Estimated by a model fitted to DFT

## P6/mmm SrPd5(0001) grown on P4/nmm ZrS(001)
surrogate r2SCAN+rVV10 results
work per unit area to separate the interface into two free surfaces: 2.01 J m⁻²

## P21/m Bi2In4S9(001) grown on P-4m2 Ga2AsP(112) [zincblende (110)]
surrogate r2SCAN+rVV10 results
work per unit area to separate the interface into two free surfaces: 1.01 J m⁻²

## P42/mnm V8N(110) grown on R-3m CuGaO2(01-12)
surrogate r2SCAN+rVV10 results
remark: this method failed a lab check: work of separation
work per unit area to separate the interface into two free surfaces: 2.82 J m⁻²

## Fm-3m Co2MnSi(111) grown on C2/m In2Ge2O7(110)
surrogate r2SCAN+rVV10 results
remark: this method failed a lab check: work of separation
work per unit area to separate the interface into two free surfaces: 2.21 J m⁻²

## film of Tl(0001) on zinc blende-type BN(110)
surrogate r2SCAN+rVV10 results
remark: this method failed its lab check
reversible work per unit area to separate the interface into two free surfaces: 0.74 J m⁻²

## P4/nmm InBi(102) grown on P-6m2 ZrTe(10-11)
surrogate r2SCAN+rVV10 results
work per unit area to separate the interface into two free surfaces: 1.56 J m⁻²

## I41md TaP(101) grown on Fm-3m Ni(111)
surrogate r2SCAN+rVV10 results
work per unit area to separate the interface into two free surfaces: 4.04 J m⁻²

## P3121 Te(10-10) on P-3m1 SrMg2As2(10-11)
surrogate r2SCAN+rVV10 results
work per unit area to separate the interface into two free surfaces: 0.44 J m⁻²

## R3c Ag3AsS3(11-20) on P42/mnm MgH2(110)
surrogate r2SCAN+rVV10 results
work per unit area to separate the interface into two free surfaces: 0.92 J m⁻²

## Fm-3m Al(100) grown on I4/mmm SrGa4(112)
surrogate r2SCAN+rVV10 results
work per unit area to separate the interface into two free surfaces: 1.49 J m⁻²

## I4/mmm TiAl3(001) grown on P6/mmm ZrB2(0001)
surrogate r2SCAN+rVV10 results
work per unit area to separate the interface into two free surfaces: 5.43 J m⁻²

## Pnma Ni3B(010) grown on Pnnm FeAs2(001)
surrogate r2SCAN+rVV10 results
remark: this method failed a lab check: work of separation
work per unit area to separate the interface into two free surfaces: 3.64 J m⁻²

## Pm-3m NdZn(111) grown on Fm-3m Cu(111)
surrogate r2SCAN+rVV10 results
work per unit area to separate the interface into two free surfaces: 2.56 J m⁻²

## I-42d AgGaSe2(101) grown on Cmce Ba2PdF6(100)
surrogate r2SCAN+rVV10 results
work per unit area to separate the interface into two free surfaces: 0.66 J m⁻²

## P-3m1 MgBr2(0001) grown on F-43m GaN(111)A
surrogate r2SCAN+rVV10 results
work per unit area to separate the interface into two free surfaces: 0.27 J m⁻²

## R-3c IrF3(01-12) grown on I-42m Ag2BaGeS4(110)
surrogate r2SCAN+rVV10 results
work per unit area to separate the interface into two free surfaces: 1.56 J m⁻²

## P21/c Pt5Se4(001) grown on Fm-3m NiSi2(110)
surrogate r2SCAN+rVV10 results
work per unit area to separate the interface into two free surfaces: 1.62 J m⁻²

## P-3m1 HfSe2(0001) on C2/c MgGeO3(11-1)
surrogate r2SCAN+rVV10 results
work per unit area to separate the interface into two free surfaces: 0.33 J m⁻²

## Pbam Ru5Si3(010) grown on P4mm PbTiO3(100)
surrogate r2SCAN+rVV10 results
remark: this method failed a lab check: work of separation
work per unit area to separate the interface into two free surfaces: 1.8 J m⁻²

## P63/mmc NbSe2(0001) grown on P213 CoSi(100)
surrogate r2SCAN+rVV10 results
work per unit area to separate the interface into two free surfaces: 1.35 J m⁻²

## Fd-3m LaRu2(110) on Fm-3m Ca(110)
surrogate r2SCAN+rVV10 results
work per unit area to separate the interface into two free surfaces: 2.33 J m⁻²

## Pm-3m MgPd(110) grown on I-42m Cu2HgGeS4(110)
surrogate r2SCAN+rVV10 results
remark: this method failed a lab check: work of separation
work per unit area to separate the interface into two free surfaces: 1.6 J m⁻²

## Fm-3m Pb(111) grown on Fm-3m TaN(100)
surrogate r2SCAN+rVV10 results
work per unit area to separate the interface into two free surfaces: 1.14 J m⁻²

## Im-3m K(110) grown on Fd-3m Ca2Ta2O7(110)
surrogate r2SCAN+rVV10 results
remark: this method failed a lab check: work of separation
work per unit area to separate the interface into two free surfaces: 0.67 J m⁻²